## Rb2TlVF6 (No. 166)
ML-r2SCAN+U results
vibrational free energy (100 K): 27.8 meV/atom

## DyNiAs (F-43m)
ML-r2SCAN meta-GGA results
vibrational free energy (100 K): 23.0 meV/atom

## ordered FrCsHf0.5Zr0.5F6 (No. 164)
ML-r2SCAN meta-GGA results
vibrational free energy (100 K): 31.2 meV/atom

## Ra3P6O6N8 (No. 147)
ML-r2SCAN meta-GGA results
vibrational free energy (100 K): 95.2 meV/atom

## Gd2SnTeO8 (No. 65)
ML-r2SCAN+U results
vibrational free energy (100 K): 63.5 meV/atom

## Sr2TiIrO6 (No. 87)
ML-r2SCAN meta-GGA results
vibrational free energy (100 K): 56.4 meV/atom

## BaY2CoS5 (No. 140)
ML-r2SCAN meta-GGA results
vibrational free energy (100 K): 29.2 meV/atom

## Pu9Te2 (No. 141)
ML-r2SCAN meta-GGA results
vibrational free energy (100 K): 1.9 meV/atom